According to ML-r2SCAN with HSE06 band edges, the nickel monosilicide/aluminum antimonide (001) interface (remark: this method failed a lab check) has an n-type Schottky barrier height of 0.93 eV.
According to ML-r2SCAN+rVV10, orthorhombic H$_{5}$BNCl in Cmc2$_{1}$ has a formation enthalpy of -0.52 eV/atom.
According to an ML model of a learned potential, a-Se$_{0.65}$As$_{0.35}$ has a ρ$_{mass}$ of 4.23 g/cm3.
At the ML-HSE06+D3 level, trigonal KNaLiCuSe$_{2}$ in P3m1 shows a predicted electronic band gap of 1.84 eV.